Surrogate-model predictions

Task: estimate the surrogate HSE06 result for the Al_Mo substitutional defect immediately neighbouring the Cu_i defect in bulk 2H-MoS2.
Answer: binding energy evaluated at mid-gap 1.41 eV

Task: estimate the ML-predicted HSE06 result for a Hf atom occupying an O site paired with substitutional Lu on the Si sublattice in hafnon (HfSiO4).
Answer: energy gain upon Hf_O(+1) + Lu_Si(-1) → Hf_O–Lu_Si(0) 1.88 eV